{"compound": "CaMnHf2Se6", "space_group": "I4_1/amd", "method": "ML-DFT-HSE06", "electronic permittivity": 6.99}
{"compound": "BaGaSnH", "space_group": "P3m1", "method": "ML-DFT-HSE06", "electronic permittivity": 14.5}
{"compound": "Sc2TiO5", "space_group": "I4/m", "method": "ML-DFT-r2SCAN", "electronic permittivity": 4.44}
{"compound": "CaTiO2Se", "space_group": "Cmcm", "method": "ML-r2SCAN and HSE06", "electronic permittivity": 5.86}